Surrogate-model predictions

Calculations on silicon in place of one nitrogen atom next to tellurium replacing a nitrogen atom in wurtzite AlN with estimated HSE06 yield a binding energy of the pair in charge state +3 of 0.27 eV.

Calculations on a nearest-neighbor pair of Re in place of one Al atom and a Be_Al substitution in α-Al2O3 with ML-HSE06 yield an energy lowering upon pairing, Be_Al(0) + Re_Al(+3) → Be_Al–Re_Al(+3) of 1.4 eV.

With ML-HSE06, we obtain for the Y_Hf-Mn_i pair in polar orthorhombic HfO2 a binding energy in the neutral charge state of 3.45 eV.

With estimated HSE06, we obtain for a nitrogen atom occupying an arsenic site next to interstitial fluorine in ZB GaAs a binding energy at E_F = mid-gap of 0.34 eV.

With surrogate HSE06, we obtain for the nearest-neighbour pair of La occupying one B site and the Co interstitial in bulk hexagonal BN a binding energy (positive if they attract) (Fermi level at the valence band's top) of -0.45 eV.

Calculations on a complex of Ta on the Zn sublattice and the Sc_Zn substitutional defect at nearest-neighbour separation in zinc-blende ZnSe (F-43m) with ML-predicted HSE06 yield a binding energy (attraction positive) for Sc_Zn(+1) + Ta_Zn(+1) → Sc_Zn–Ta_Zn(+2) of -0.21 eV.

Calculations on substitutional Mg on the Ge sublattice paired with a Sr atom occupying a Ge site in quartz-type GeO2 with ML-estimated HSE06 yield a binding energy (positive if they attract) (between neutral defects) of 3.05 eV.

Calculations on a pair made of germanium at the carbon position and vanadium at the silicon position in 4H-SiC (P6$_3$mc) with ML-predicted DFT-HSE06 yield a binding energy (positive if they attract) (between neutral defects) of 0.56 eV.

Calculations on the P_Ti-Ti_O complex in anatase TiO2 with ML-estimated HSE06 yield a complex binding energy for total charge +5 of 0.95 eV.

With ML-HSE06, we obtain for the 1NN complex of substitutional Y on the Si site with a single O vacancy in alpha-quartz SiO2 (P3221) a binding energy (positive if they attract) (Y_Si(-1) + v_O(+2) → Y_Si–v_O(+1)) of 4.91 eV.

With ML-HSE06, we obtain for substitutional Ga on the Sn site directly beside S occupying one O site in rutile SnO2 a binding energy for all-neutral constituents of 1.37 eV.

With ML-predicted HSE06, we obtain for a complex of a Se atom occupying an O site and a F interstitial in wurtzite ZnO a fixed-charge binding energy for Se_O(0) + F_i(-1) → Se_O–F_i(-1) of 0.16 eV.

With ML-HSE06, we obtain for the As_Si-Na_i complex in beta-Si3N4 (P63/m) a fixed-charge binding energy for As_Si(-1) + Na_i(-1) → As_Si–Na_i(-2) of 2.07 eV.

Calculations on Sr on the Mg sublattice adjacent to a single Sb atom replacing Mg in rock-salt MgO with ML-predicted HSE06 yield a complex binding energy, Sb_Mg(+1) + Sr_Mg(0) → Sb_Mg–Sr_Mg(+1) of 0.12 eV.

Calculations on a complex of Na at a Zr site and a Cr_i interstitial in HfZrO4 (Pc) (an ordered alloy) with ML-estimated HSE06 yield a fixed-charge binding energy for Na_Zr(-3) + Cr_i(+1) → Na_Zr–Cr_i(-2) of 1.17 eV.

With ML-HSE06, we obtain for Ga on O's site next to Nb on Zr's site in baddeleyite (ZrO2) a binding energy with pair and constituents neutral of 1.77 eV.

With surrogate DFT-HSE06, we obtain for the complex formed by an indium interstitial and interstitial vanadium in cubic In2O3 a binding energy (positive if they attract) (between neutral defects) of 0.65 eV.

With ML-predicted HSE06, we obtain for a nearest-neighbor pair of N substituting for O and Be substituting for La in hexagonal La2O3 a binding energy (positive if they attract) (Be_La(+1) + N_O(+5) → Be_La–N_O(+6)) of 2.59 eV.

Calculations on a cobalt interstitial next to a chromium atom at an interstitial site in zinc-blende SiGe (F-43m) (an ordered alloy) with ML-HSE06 yield a fixed-charge binding energy for Co_i(0) + Cr_i(0) → Co_i–Cr_i(0) of 0.59 eV.

Calculations on Te substituting for O as a nearest neighbour of one Te atom in place of a host O atom in tetragonal SrTiO3 (I4/mcm) with ML-predicted HSE06 yield a binding energy of the +2 complex of 0.6 eV.

With ML-estimated HSE06, we obtain for F on O's site next to Y on Sc's site in bixbyite Sc2O3 a binding energy of the neutral pair of 0.2 eV.

Calculations on a complex of silver replacing a lanthanum atom and nitrogen replacing an oxygen atom in rhombohedral perovskite LaAlO3 with ML-HSE06 yield a stabilization energy of the pair in Ag_La(0) + N_O(+3) → Ag_La–N_O(+3) of 1.96 eV.

Calculations on the Al_Mo-O_S complex in 2H-MoS2 with estimated HSE06 yield a fixed-charge binding energy (q = -3) of 0.26 eV.

With estimated HSE06, we obtain for a complex of Bi in place of one Si atom and an extra, interstitial Be atom in diamond cubic Si an energy released by the reaction Bi_Si(+1) + Be_i(0) → Bi_Si–Be_i(+1) of 0.5 eV.